SrGeAsP in I2₁2₁2₁, #24, at T = 300 K | ML-r²SCAN | κ_lat without phonon-isotope scattering 0.95 W/mK
a-ZrO₂ with a Mo₃Ru metal gate | ML-r²SCAN (remark: a learned potential made the glass) | work of adhesion W_ad for rigid separation 2.91 J m⁻²
Co–3C-SiC(110) interface | ML-r²SCAN | energy per unit interface area 2.78 J m⁻²
Cr(SH)S in Pnma | ML-r²SCAN | predicted band-gap energy 1.29 eV
MgZn₂Te₃ in P1̄, #2, temperature: 300 | ML-r2SCAN+rVV10 | κ_L (avg., isotopically pure, 300 K, r2SCAN-BTE) 7.1 W/mK
amorphous Y49S35Ti16 oxide | ML-HSE06 (remark: a learned potential made the glass) | predicted E_g (with band tails) 4.52 eV
a-SiO₂/a-HfO₂ heterostructure with a ternary oxide interlayer of 75 cation% Lu and 25 cation% Ti | ML-r²SCAN (remark: a learned potential made the glass; this method failed a lab check; the HfO2 is largely crystalline) | shift in threshold voltage -0.150 V
Ni2GaIn in I4/mmm, (213) surface | ML-r²SCAN | surface formation energy 1.19 J m⁻²
TaSi₂–O-terminated diamond(110) interface | ML-r2SCAN with HSE06 band edges (remark: this method failed a lab check) | Schottky barrier to the conduction band 2.89 eV
a-Y₀.₉Mg₀.₁O₁.₄₅/4H-SiC stack | ML-r2SCAN with hybrid band edges (remark: a learned potential made the glass; this method failed a lab check) | electron barrier height -0.10 eV
CrPd₅Au₄ in P2, #3 | ML-r²SCAN | E_f -0.12 eV atom⁻¹
CdMg(WO4)2 in R-3 | ML-r²SCAN | bulk modulus K 82 GPa